Estimates, from a fitted model

Columns: ML-estimated enthalpy of formation from the elements [eV/atom]; ML-estimated volume per atom [Å³]
AcH2 (actinium dihydride) | -0.69 16.83
Y2.97Th0.03Co5O12 | -2.37 10.81
O7SeU2 [Pmn21, #31] | -2.67 15.54
O3Th5 | -2.32 20.6
PuGePt | -1.00 20.0
NpO3 (neptunium(VI) oxide) | -3.02 16.28
CaO3Pu | -3.47 14.34
orthorhombic perovskite strontium plutonate | -3.45 15.41